These calculated values have been blurred a little, so none is exact

approximate HSE06 predicts that Sc on Si's site next to a vacancy of C in 4H-SiC [P63mc] has a binding energy (positive if they attract) (Sc_Si(-1) + v_C(-1) → Sc_Si–v_C(-2)) of 2.65 eV.
approximate HSE06 predicts that a defect pair of a Ti substitutional on Zr and the O vacancy in monoclinic zirconium oxide [P2₁/c] has a binding energy (positive if they attract) (Ti_Zr(-1) + v_O(+1) → Ti_Zr–v_O(0)) of -0.01 eV.
approximate r2SCAN gives Pt migration by the interstitial mechanism in HfZrO4 [Pc] (ordered ferroelectric, charge 0) a migration barrier (along [1 0 0]) of 1.07 eV.
approximate HSE06 predicts that a defect pair of a N substitutional on O and the O vacancy in ferroelectric orthorhombic hafnium dioxide (remark: the host may rearrange around N_O–v_O(+7); N_O–v_O(+7) may not be converged; N_O–v_O(+6) may not be converged; a level of N_O–v_O may be missing) has a transition level above valence band (+7/+6) of 0.61 eV.